crystal & space group & method & result \\
\hline
Ag3Hg2Sr & P2/c & ML-r2SCAN, from the Fermi surface & average unscreened plasma frequency 4.98 eV \\
hexagonal InS$_3$Zr$_2$ & #187 & ML-r2SCAN+rVV10 & ω$_p$ 3.08 eV \\
orthorhombic Cs$_2$Ge$_4$NiPt$_3$ & #24 & ML-r²SCAN & ω$_p$ 3.18 eV \\
FeCoRu₂Ge₂ & P4/nmm, tetragonal & ML-r²SCAN & ω$_p$ 3.33 eV \\
Sc12ZrAl3 & P4/mmm & ML-r²SCAN & ω$_p$ 1.95 eV \\
tetragonal Au$_2$Pd$_9$Y & #128 & ML-r²SCAN & ω$_p$ 4.03 eV \\
tetragonal BiNi$_5$Pd$_2$ & #140 & ML-r²SCAN & ω$_p$ 3.46 eV \\
monoclinic Ce$_3$Si$_2$ & #13 & ML-r²SCAN & ω$_p$ 1.17 eV \\
Sr2Pr2Mg2Cu3Ag3 & C2 & ML-r2SCAN, from the Fermi surface & average unscreened plasma frequency 3.13 eV \\
CuAu3 & Pm-3m & ML-r²SCAN & ω$_p$ 8.00 eV \\
Sc2MgN & R-3m & ML-r²SCAN & unscreened plasma frequency ω$_p$ from the r²SCAN functional 3.05 eV \\
monoclinic Ge$_2$Pt$_2$Sb$_2$Se$_{12}$Zr & #12 & ML-r2SCAN+rVV10, from the Fermi surface & average unscreened plasma frequency 1.62 eV \\